Estimates, from a fitted model

For each compound: ML-estimated Debye characteristic temperature [K]; ML-estimated bulk modulus B [GPa]
Au0.06Li0.24TaS2 is 256 90
Fe0.94Ni0.06Se is 213 36
Ce5Pt3 is 151 63
Eu2PtO5 is 330 150
SnTaTe5 is 152 29
SrYBeAgSe4 is 239 54
LuCo3As2 is 314 140
TiRhGe0.4Sb0.6 (#46) is 330 150